| compound | theory | remark | p-type SBH [eV] |
|---|---|---|---|
| I4/mcm Cr5B3(112) on C2/m MgMoO4(110) | ML-r²SCAN+rVV10 with HSE06 band edges | this method failed a lab check | 4.08 |
| YB4(100) [P4/mbm]/BeAl2O4(100) [Pnma] contact, coincidence cell 3 | ML-r²SCAN+rVV10 with HSE06 band edges | this method failed a lab check | 4.38 |
| Mo3Ga(110) [Pm-3n]/SnSe(100) [Pnma] contact | ML-r²SCAN+rVV10 with HSE06 band edges | this method failed a lab check | 0.78 |
| ThP(100) [Fm-3m]/ZnCl2(010) [Pna2_1] contact | ML-r²SCAN+rVV10 with HSE06 band edges | this method failed a lab check | 4.51 |
| P63/mmc Ru(0001) on Ama2 Sr2GeSe4(010), fit 2 | ML-r²SCAN+rVV10 with HSE06 band edges | this method failed a lab check | 2.14 |
| Pm-3m Pd3Sn(111) on P-3m1 ZrSe2(0001) | ML-r²SCAN+rVV10 with HSE06 band edges | this method failed a lab check | 0.73 |
| Zr2InN(0001) [P6_3/mmc]/BAs(110) [F-43m] contact | ML-r²SCAN+rVV10 with HSE06 band edges | this method failed a lab check | 0.62 |
| NbSb2(001) [C2/m]/InP(111)B [F-43m] contact | ML-r²SCAN+rVV10 with HSE06 band edges | this method failed a lab check | 0.88 |
| ScRh3(111) [Pm-3m]/BaTiO3(110) [P4mm] contact | ML-r²SCAN+rVV10 with HSE06 band edges | this method failed a lab check | 3.20 |
| C2/m CuAl(001) on Pnnm Bi2O2S(110) | ML-r²SCAN+rVV10 with HSE06 band edges | this method failed a lab check | 1.79 |
| Nb3Si2(110) [P4/mbm]/TiO2(100) [P4_2/mnm] contact | ML-r²SCAN+rVV10 with HSE06 band edges | this method failed a lab check | 2.92 |
| P4/mbm Nb3Si2(110) on I4/m Ga2Te5(101) | ML-r²SCAN+rVV10 with HSE06 band edges | this method failed a lab check | 0.69 |